Estimates for ideal, clean interfaces

Task: estimate the surrogate r2SCAN+rVV10 result for TaN (10-10) [P-6m2] grown on ThO2 (111) (remark: this method failed a lab check: work of separation).
Answer: work of separation 1 J/m²

Task: estimate the surrogate r2SCAN+rVV10 result for I4/mcm Cr5B3(001) on P4/nmm SnO(001) (remark: this method failed a lab check: work of separation).
Answer: work of separation 1.9 J/m²